Approximate values: calculated results with some random noise added.

With exchange and correlation described by approximate HSE, the energy of the highest saddle point for an impurity jump for Si migration by the vacancy mechanism in Ga2O3 (C2/m, β-phase, on Ga's site, paired with a vacancy of Ga, charge -2) (remark: r2SCAN's barrier changed by +0.40 eV from the smaller supercell to the larger, so it may not be converged in the cell's size) is about 3.5 eV.
The predicted energy of the highest saddle point for an impurity jump for migration of the Cl_{O}–V_{O} pair in bixbyite O3Sc2 (triply positive), using approximate HSE, is about 2.3 eV.
For a system consisting of migration of the Sc_{Hf}–V_{Hf} pair in polar orthorhombic HfO2 (net charge -5) (remark: The guest and the vacancy have formal charges of one sign, so they may repel, and be kept together only by the definition; The r2SCAN search in 96 sites also met a path whose top is at only about 2.2 eV), the approximate HSE energy of the highest saddle point for an impurity jump is about 1.5 eV.
For the energy of the highest saddle point for an impurity jump of migration of the Ga_{Rh}–V_{Rh} pair in fcc Rh, approximate r²SCAN yields 0.3 eV.
Entry for migration of the Y_{In}–V_{In} pair in zinc-blende InP (triply negative): approximate r²SCAN energy of the highest saddle point for an impurity jump = 0.57 eV.
Estimated energy of the highest saddle point for an impurity jump for migration of the O_{N}–V_{N} pair in wurtzite AlN (doubly positive) (remark: The guest and the vacancy have formal charges of one sign, so they may repel, and be kept together only by the definition) (approximate HSE): 4.79 eV.
The predicted energy of the highest saddle point for an impurity jump for migration of the Al_{Ga}–V_{Ga} pair in zinc-blende GaSb (triply negative), using approximate HSE, is 1.44 eV.
The value we adopt for the approximate HSE energy of the highest saddle point for an impurity jump of migration of the Li_{Zn}–V_{Zn} pair in zinc-blende SeZn (triply negative) (remark: The guest and the vacancy have formal charges of one sign, so they may repel, and be kept together only by the definition) is about 0.53 eV.
What does approximate r²SCAN give for the energy of the highest saddle point for an impurity jump of migration of the Ta_{Ge}–V_{Ge} pair in rutile GeO2 (triply negative)? about 3.67 eV.
Q: What is the approximate HSE energy of the highest saddle point for an impurity jump for Zr migration by the vacancy mechanism in Y2O3 (Ia-3, bixbyite, on Y's site, paired with a vacancy of Y, charge -2)? A: about 3.08 eV.
Property: energy of the highest saddle point for an impurity jump; system: migration of the Re_{Ta}–V_{Ta} pair in rock-salt CTa (remark: The lowest form has the vacancy as far from the guest as the definition allows, so they may repel, and be kept together only by the definition); approximate r²SCAN value: about 3.53 eV.
The energy of the highest saddle point for an impurity jump that approximate HSE assigns to migration of the Cl_{Te}–V_{Te} pair in zinc-blende CdTe (triply positive) (remark: The guest and the vacancy have formal charges of one sign, so they may repel, and be kept together only by the definition; The lowest form's or the saddle's largest moves, in the smaller cell and then in HSE06, add up to over 0.8 Å, so HSE06's value is less sure) is about 0.36 eV.
The table lists the approximate r²SCAN energy of the highest saddle point for an impurity jump for Cu migration by the vacancy mechanism in Pt (Fm-3m, fcc, on Pt's site, paired with a vacancy of Pt) as 0.7 eV.
Our approximate r²SCAN estimate of the energy of the highest saddle point for an impurity jump for Cu migration by the vacancy mechanism in Pt (Fm-3m, fcc, on Pt's site, paired with a vacancy of Pt) is 0.7 eV.
The approximate r²SCAN energy of the highest saddle point for an impurity jump for Ag migration by the vacancy mechanism in Ni (Fm-3m, fcc, on Ni's site, paired with a vacancy of Ni) is 0.1 eV.
Here the energy of the highest saddle point for an impurity jump for migration of the N_{P}–V_{P} pair in zinc-blende GaP (singly negative) is given by approximate r²SCAN as about 1.96 eV.
Next is migration of the F_{O}–V_{O} pair in tetragonal O2Zr (triply positive) (remark: The guest and the vacancy have formal charges of one sign, so they may repel, and be kept together only by the definition), where approximate HSE puts the energy of the highest saddle point for an impurity jump at 0.6 eV.
